Q: What does ML-r2SCAN+rVV10 give for CaGeCl4 [C2, monoclinic]?
A: The cohesive energy is 3.75 eV per atom.

Q: What does ML-r2SCAN+rVV10 give for K12SiBr2Cl4O5 [C2, monoclinic]?
A: The cohesive energy is 3.59 eV per atom.

Task: estimate the ML-r2SCAN result for TlMn2TiO5 [P21/c].
Answer: cohesive energy 5.30 eV per atom

Q: What does ML-r2SCAN give for NaNi3AsO6 [R-3c]?
A: The cohesive energy is 4.50 eV per atom.

Q: What does ML-r2SCAN+rVV10 give for Rb3Sr2NpSe6 [C2/m]?
A: The cohesive energy is 4.06 eV per atom.

Q: What does ML-r2SCAN+rVV10 give for Ba5AuI5 [C2/m]?
A: The cohesive energy is 3.57 eV per atom.

Q: What does ML-r2SCAN give for Ba4EuPt3O12 [C2/m, monoclinic]?
A: The cohesive energy is 5.15 eV per atom.

Task: estimate the ML-r2SCAN result for Ca3TiPd2 [Cmmm].
Answer: cohesive energy 3.62 eV per atom

Task: estimate the ML-r2SCAN result for MgHfGaRu3 [P3m1, trigonal].
Answer: cohesive energy 5.38 eV per atom

Q: What does ML-r2SCAN give for Pt4CuAl3 [I4/mmm, tetragonal]?
A: The cohesive energy is 5.59 eV per atom.

Q: What does ML-r2SCAN+rVV10 give for SrAsPo3 [P1, triclinic]?
A: The cohesive energy is 2.95 eV per atom.

Task: estimate the ML-r2SCAN result for AgBiP2Ru4 [Fm-3m, cubic].
Answer: cohesive energy 4.64 eV per atom

Task: estimate the ML-r2SCAN result for sodium indate (NaInO2) [I-42d, tetragonal].
Answer: cohesive energy 3.98 eV per atom

Task: estimate the ML-r2SCAN result for La3Si9In2 [Immm].
Answer: cohesive energy 4.52 eV per atom

Task: estimate the ML-r2SCAN result for Na2FeTiO4 [I-4, tetragonal].
Answer: cohesive energy 5.12 eV per atom

Q: What does ML-r2SCAN give for Hf3Mg14Zr2NbFe4 [P-42m, tetragonal]?
A: The cohesive energy is 3.24 eV per atom.